Surrogate-model predictions

| crystal | space group | system | method | result |
|---|---|---|---|---|
| GeO2 | - | Se_O + V_O complex carrying total charge +2, rutile | ML-estimated r2SCAN | energy barrier for diffusion (excluding formation) 2.71 eV |
| TiO2 | I41/amd | Ta_i [+3], anatase | surrogate HSE06 | migration enthalpy 1.75 eV |
| AlN | P63mc | migration of interstitial Si, wurtzite, charge +2 | surrogate r2SCAN | migration enthalpy 1.34 eV |
| rock-salt MgO | - | Y(Mg) diffusing via V(Mg) in the -1 charge state | ML-r2SCAN | activation energy for migration 2.79 eV |
| BAs | - | vacancy-assisted Ti on B sites (with V_B) in charge state -2, zinc-blende | surrogate HSE06 | migration barrier 3.84 eV |
| zinc-blende InP | - | Se interstitial carrying total charge 0 | ML-r2SCAN | migration enthalpy 0.9 eV |
| 3C-SiC | - | F_Si with a neighbouring V_Si carrying total charge +1 | ML-predicted HSE06 | migration barrier 7.23 eV |
| Si | Fd-3m | H migration by the vacancy mechanism, diamond-cubic, on Si's site, paired with a vacancy of Si, charge -1 | ML-predicted r2SCAN | energy barrier for diffusion (excluding formation) 1.87 eV |
| Al2O3 | C2/m | Fe on interstitial sites, q = +2, θ-phase | ML-r2SCAN | activation energy for migration 0.53 eV |
| SiGe | - | interstitially diffusing S [+2], ordered zinc-blende | ML-r2SCAN | diffusion barrier 1.38 eV |
| garnet Y3Al5O12 | - | Sc_int^+3 | ML-estimated r2SCAN | migration barrier 1.08 eV |
| zircon, ZrSiO4 | - | interstitial Lu with charge +3 | ML-HSE06 | migration energy 0.92 eV |
| BN | F-43m | Au on interstitial sites, q = 0, zinc-blende | ML-predicted r2SCAN | migration barrier 1.16 eV |
| Y2O3 | Ia-3 | P atom at an interstitial site in charge state +5, bixbyite | surrogate HSE06 | kinetic barrier to long-range diffusion 2.94 eV |
| ZnSe | F-43m | Ru migration by the interstitial mechanism, zinc-blende, charge +1 | ML-estimated r2SCAN | migration energy 0.6 eV |
| ZnTe | - | Cr(i), q = +1, zinc-blende | ML-predicted HSE06 | migration enthalpy 0.54 eV |